# Neural-network predictions for known or invented materials (not calculations)

[ML-HSE06 hybrid DFT] RbSn₁₆Si₃Sb₃ (space group R3m): estimated band gap = 0.48 eV
[ML-HSE06 hybrid DFT] cesium potassium plutonium oxide (Cs₂K₃PuO₆) (space group C2/m): estimated band gap = 3.53 eV
[ML-DD-r²SCANH] sodium tantalum oxide (Na₃TaO₄) (space group I-42m): estimated band gap = 7.61 eV
[ML-HSE06 hybrid DFT] Na3SbO3 (space group I-43m): estimated band gap = 4.16 eV